# Neural-network predictions for possibly hypothetical materials (not first-principles results)

When Zr2TaWC4 (space group R-3m) is calculated with ML-DFT-r2SCAN, the G is 208 GPa.

We ran ML-DFT-r2SCAN on triclinic Mg2Pd2Pt4P (space group P1, #1) and found that its G is 47.1 GPa.

We ran ML-DFT-PBEsol on hexagonal Nb4ZnSnC2 (space group P-6m2, #187) and found that its G is 92 GPa.

When monoclinic LiAl2(OH)6Br (space group C2/c, #15) is calculated with ML-r2SCAN+rVV10, the G is 16.3 GPa.